A fitted model's guesses for possibly hypothetical materials.

At the ML-DFT (r2SCAN) level, LaBiO in P4/nmm shows a wavelength of the reflectance dip of 507 nm.

At the ML-DFT (r2SCAN) level, tetragonal intermetallic TiRh2Mg in P4/mmm shows a wavelength of the reflectance dip of 519 nm.

According to ML-r2SCAN+rVV10, orthorhombic lanthanum bismuth selenide (La3BiSe4) in Cmmm has a wavelength of the reflectance dip of 599 nm.

At the ML-DFT (r2SCAN) level, tetragonal barium gold gallium boride (BaAuGa2B) in I4mm shows a wavelength of the reflectance dip of 482 nm.

According to ML-DFT (r2SCAN), SrLaPd2Ge2 in P-3m1 has a wavelength of the reflectance dip of 437 nm.

At the ML-DFT (r2SCAN) level, monoclinic intermetallic La2Cu7Al3 in P2/m shows a wavelength of the reflectance dip of 487 nm.

At the ML-DFT (r2SCAN) level, orthorhombic intermetallic Ni2Ir2In in Immm shows a wavelength of the reflectance dip of 479 nm.

According to ML-DFT (r2SCAN), rhombohedral intermetallic BaAgZnGa in R3m has a wavelength of the reflectance dip of 434 nm.

According to ML-DFT (r2SCAN), tetragonal mercury scandium oxide (HgSc4O5) in I4/m has a wavelength of the reflectance dip of 439 nm.

At the ML-DFT (r2SCAN) level, V3FePt2 in P4/mmm shows a wavelength of the reflectance dip of 553 nm.

At the ML-DFT (r2SCAN) level, tetragonal intermetallic Ti5Nb2Hg8Au5 in P4/mmm shows a wavelength of the reflectance dip of 481 nm.

According to ML-DFT (r2SCAN), orthorhombic intermetallic RhPtAlZn in Pmmn has a wavelength of the reflectance dip of 511 nm.

According to ML-DFT (r2SCAN), tetragonal Gd4FeSb8Pd2 in P-4m2 has a wavelength of the reflectance dip of 478 nm.

According to ML-DFT (r2SCAN), monoclinic intermetallic V5Au in C2/m has a wavelength of the reflectance dip of 465 nm.

At the ML-DFT (r2SCAN) level, hexagonal intermetallic Mg3Pt3Zn in P-6m2 shows a wavelength of the reflectance dip of 489 nm.

At the ML-DFT (r2SCAN) level, Au2Cd in I4/mmm shows a wavelength of the reflectance dip of 450 nm.

At the ML-DFT (r2SCAN) level, tetragonal intermetallic YTiAg4Al2 in P4/mmm shows a wavelength of the reflectance dip of 475 nm.

According to ML-r2SCAN+rVV10, cubic lanthanum palladium selenide (La3Pd3Se4) in I-43d has a wavelength of the reflectance dip of 481 nm.

According to ML-DFT (r2SCAN), cubic intermetallic NiZn6 in Fm-3m has a wavelength of the reflectance dip of 523 nm.

At the ML-DFT (r2SCAN) level, orthorhombic intermetallic Al2InSn in Immm shows a wavelength of the reflectance dip of 632 nm.

According to ML-DFT (r2SCAN), tetragonal intermetallic YCoGa3 in I-4m2 has a wavelength of the reflectance dip of 539 nm.

At the ML-DFT (r2SCAN) level, orthorhombic S6Rh2Al in Immm shows a wavelength of the reflectance dip of 596 nm.

At the ML-DFT (r2SCAN) level, orthorhombic intermetallic Ca5Sc2Cu2Sn11 in Pbam shows a wavelength of the reflectance dip of 471 nm.

According to ML-DFT (r2SCAN), tetragonal intermetallic BaNiIn3 in I4mm has a wavelength of the reflectance dip of 493 nm.